All values below are estimates from a machine-learned model of what the named method would give, not calculations or measurements. Some random noise has been added.

The value we adopt for the ML-r2SCAN best-site segregation energy of an interface between LaRh2 (relaxed from COD 1539384) and SiGe(001) containing a single Bi atom replacing Si (remark: an idealized interface) is about -1.85 eV.
Entry for the Ga (α-gallium)/Si(111) heterointerface hosting a single Sc interstitial (remark: an idealized interface): ML-r2SCAN segregation energy (best interface site versus semiconductor bulk, negative values favour pile-up) = -2.3 eV.
In the case of the Al_Si substitutional defect at the amorphous Al0.6Ti0.4O1.7/Si(001) interface (remark: an idealized interface; a learned potential made the glass), the segregation energy (final minus initial energy as the dopant leaves the semiconductor interior for the best interface site) from ML-r2SCAN is -0.77 eV.
The value we adopt for the ML-r2SCAN bulk-to-interface transfer energy (dopant energy at the best interface site minus that in the semiconductor) of a substitutional Be atom at the plane of contact between amorphous Y0.8Al0.2O1.5 and Si(001) (remark: an idealized interface; a learned potential made the glass) is -1.1 eV.
For one Cl atom in an interstitial position located at the Si(001)/Rh (fcc) boundary (remark: an idealized interface), ML-r2SCAN gives the energy of segregation (dopant at the optimal interface site minus dopant in the semiconductor) as -2.7 eV.
